Surrogate-model predictions for known or invented materials (not simulated directly)

ML-r²SCAN+rVV10 run on Ce(111)/TaN-terminated Ta2N(11−21) interface finished: interface spacing = 2.5 Å
ML-DD-r²SCANH with spin-orbit coupling run on Si2B2O7 (C2/m) finished: offset of the lowest direct gap above the band gap computed with DD-r²SCANH = 0.09 eV